Task: estimate the ML-r²SCAN result for Sc$_4$Al$_7$InN$_{12}$ (11$\bar{2}$3) (space group R3c).
Answer: surface energy 2.07 J/m²

Task: estimate the ML-HSE result for ScCrO4Cl (space group C2/m).
Answer: estimated band gap 2.80 eV

Q: What does ML-r²SCANh give for La$_2$HfZnTcO$_8$ (space group Cmm2)?
A: The electronic permittivity is 4.77.

Task: estimate the ML-r²SCAN result for Sr$_3$Ni$_2$P$_4$ (space group C2/m).
Answer: plasma frequency 2.75 eV

Q: What does ML-r²SCAN give for Ti$_3$Mn$_3$Fe$_3$Ir (space group Imm2)?
A: The plasma frequency is 2.30 eV.

Task: estimate the ML-r²SCAN result for Ba3CaMg8Zn24 (space group Imma).
Answer: estimated band gap 0.00 eV

Task: estimate the ML-r²SCAN result for glassy Ge$_{0.31}$As$_{0.26}$Te$_{0.26}$S$_{0.17}$ (remark: a learned potential made the glass).
Answer: static dielectric constant 18.0

Q: What does ML-r²SCAN give for Ba2LaAg5S6 (space group C2/m)?
A: The static permittivity is 15.3.

Q: What does ML-r²SCAN+rVV10 give for glassy B$_{0.56}$Te$_{0.33}$Se$_{0.11}$ (remark: a learned potential made the glass)?
A: The density is 4.77 g/cm³.

Task: estimate the ML-r²SCAN result for CuZnO$_2$ (space group R$\bar{3}$m) (temperature: 300).
Answer: mean lattice thermal conductivity with one isotope of each element at 300 K by the Boltzmann equation in r2SCAN 11.9 W/(m K)

Task: estimate the ML-r²SCAN+rVV10 result for Hf$_{15}$SiO$_{32}$ (space group P1).
Answer: mean electron mass 3.7 electron masses

Task: estimate the ML-r²SCANh result for YAg$_2$Ti$_2$NbO$_9$ (space group Fmmm).
Answer: electronic permittivity 5.79

Task: estimate the ML-r²SCAN+rVV10 result for L12 MgPt$_3$.
Answer: energy of formation -0.61 eV per atom

Q: What does ML-r²SCAN+rVV10 give for Tl(OH)$_2$I (space group P2$_1$/m) (temperature: 300 K)?
A: The isotopically pure lattice thermal conductivity is 0.90 W/(m K).

Task: estimate the ML-r²SCAN result for Ca2Ga2Be (space group C2/c).
Answer: plasma frequency 3.31 eV

Task: estimate the ML-r²SCAN result for Zr$_3$Co$_2$Al$_5$ (space group P4/mbm).
Answer: shear modulus 88 GPa

Task: estimate the ML-r²SCAN+rVV10 result for Tl2YInCl6 (space group R3).
Answer: hole mass 2.40 m_e

Task: estimate the ML-HSE result for NiCrO$_4$ (2 2 $\bar{1}$) (space group C2/m) (from the bulk band edges).
Answer: ionization potential 8.53 eV

Q: What does ML-r²SCAN give for Sr$_3$La$_2$Ge$_3$O$_{12}$ (space group P3)?
A: The shear modulus is 41.0 GPa.

Q: What does ML-r²SCANh give for Ba$_3$Al$_{12}$S$_{20}$ (space group P2$_1$/c)?
A: The electronic permittivity is 4.41.

Task: estimate the ML-r²SCAN+rVV10 result for 1L PtSe$_2$/TaC (100).
Answer: unrelaxed work of separation 1.10 J/m²

Q: What does ML-r²SCAN give for a dilute Y impurity in Zr (space group P6/mmm)?
A: The heat of solution from its element is 0.31 eV.

Q: What does ML-HSE give for BaNi$_2$S$_3$ (space group Cc)?
A: The electronic permittivity is 6.97.

Q: What does ML-r²SCAN+rVV10 with HSE06 band edges give for a film of KF (100) [Fm$\bar{3}$m] on Ta$_3$N$_5$ (001) [Cmcm], fit 2?
A: The valence offset (film less substrate) is -4.65 eV.